Estimates for ideal, clean interfaces

We ran ML-predicted r2SCAN+rVV10 on WC (11-20) (P-6m2) deposited on Pd5B2 (100) (C2/c) and found that its interface separation energy is 4.4 J m⁻².
We ran ML-predicted r2SCAN+rVV10 on Au (111) (Fm-3m) deposited on BaSe (100) (Fm-3m) (remark: this method failed a lab check: work of separation) and found that its interface separation energy is 0.8 J m⁻².